Learned estimates of DFT results for real and hypothetical materials

- Fe2ScGe (space group I4/mmm), neutral Fe vacancy (VFe), Fe-rich: ML-DFT-r2SCAN formation energy E_f -0.13 eV
- Ni15Co32As (space group Cm): ML-DFT-r2SCAN E_form 0.02 eV/atom
- Si3O11P2 (space group I41/acd): ML-DFT-r2SCAN average linear thermal expansivity at room temperature 3.5 ppm/K
- CrScAsO6 (space group P42nm): ML-r2SCAN+U (remark: without LO-TO splitting) highest Γ-point phonon frequency 783 1/cm
- V2TiO6 (space group Pnnm), vanadium vacancy hopping, ion charge: 1, path: the easiest: ML-HSE06 on a learned potential's paths migration energy barrier 1.88 eV
- melt-quenched amorphous Ti0.57Ir0.38Zr0.05: ML-DFT-r2SCAN (remark: a learned potential made the glass) E_form -0.66 eV/atom
- Nb4FeCoO12 (space group Cmmm): ML-r2SCAN+U bulk modulus K 202 GPa
- Fe (space group P63/mmc), dilute Ta solute: ML-DFT-r2SCAN solution energy relative to the elemental solute -0.08 eV
- Mo6YLiSe8 (space group P1), Se on the Y site (SeY): ML-r2SCAN+rVV10 with HSE06 band edges (remark: further charges may be stable) acceptor ionization energy (0/-) 0.71 eV
- CuSr2O3(101) (space group Immm): ML-DFT-r2SCAN surface energy γ 1.05 J/m2
- KSrScSi2O7 (space group P21/c): ML-DFT-r2SCAN E_form -3.24 eV/atom
- Ba2AlS4 (space group P21/m): ML-DFT-r2SCAN estimated band gap 0.00 eV